These calculated values have been blurred a little, so none is exact

zinc-blende GaSb, interstitial Ar in the 0 charge state by approximate r2SCAN → diffusion barrier (in all three dimensions) 1.42 eV
monoclinic HfO2 [P21/c], Nb_Hf-Zr_Hf complex by approximate HSE06 → 0/-1 charge-state transition energy above the VBM 4.35 eV